ML-r2SCAN+rVV10 predicts that CaS(100) (Fm$\bar{3}$m) on PbTiO$_3$(210) (P4mm) (remark: this method failed a lab check) has a work of separation of 1.26 J m-2.
an ML model of a dielectric-dependent hybrid + SOC gives the interface of β-AlGaO$_3$ with β-AlIn$_{0.5}$Ga$_{0.5}$O$_3$ (substrate: β-In$_{0.5}$Ga$_{1.5}$O$_3$(001)) (remark: this method failed a lab check) a conduction band offset E$_c$(β-AlIn$_{0.5}$Ga$_{0.5}$O$_3$) − E$_c$(β-AlGaO$_3$) of -0.52 eV.
ML-r2SCAN+U gives the (001) face of CrMn$_2$AsO$_6$ (space group #14) a surface formation energy of 1.25 J m-2.
ML-r2SCAN gives Hf3Si2 on CdZnTe2(110) an interface energy E$_{int}$ of 0.90 J m-2.
ML-r2SCAN gives Pt$_2$PdY$_2$ (space group #71) a plasma frequency of 4.12 eV.
ML-r2SCAN predicts that a-SiAlTaO$_x$ (Si:Al:Ta = 64:31:5) (remark: a learned potential made the glass) has a ΔE$_{form}$ of -2.95 eV atom⁻¹.
ML-HSE06 predicts that a-TiAlSiO$_x$ (Ti:Al:Si = 51:26:23) (remark: a learned potential made the glass) has a predicted band gap including tail states of 4.19 eV.
ML-HSE06 gives Rb2(SH)I (space group P21/m) a predicted VBM–CBM gap of 4.54 eV.
ML-r2SCAN predicts that HgAg$_2$GeS$_4$ (space group #33) has an electron effective mass m* of 0.156 m_0.
ML-r2SCAN predicts that AlIn$_2$P$_3$ (space group #119) has an enthalpy of formation of -0.48 eV atom⁻¹.
ML-r2SCAN with HSE06 band edges predicts that a Ti$_2$Cu$_3$/Si(110) Schottky junction, with interfacial Ir (remark: this method failed a lab check) has an n-SBH of 0.49 eV.
ML-r2SCAN+rVV10 predicts that a neutral Y vacancy in LaYScAg3Te6 (space group C2/m) (Y-rich) has an E$_{form}$ of 5.78 eV.